Surrogate-model predictions (not first-principles results).

a-SiO2/(Nd,Sm)O_x/a-HfO2 (Nd:Sm = 50:50 in the interlayer)
functional: ML-r²SCAN
remark: a learned potential made the glass; this method failed a lab check; the HfO2 is largely crystalline
threshold-voltage change (ΔV_TH): -0.55 V

a-SiO2/(Eu,La)O_x/a-HfO2 (Eu:La = 75:25 in the interlayer)
functional: ML-r²SCAN
remark: a learned potential made the glass; this method failed a lab check; the HfO2 is largely crystalline
threshold-voltage change (ΔV_TH): -0.46 V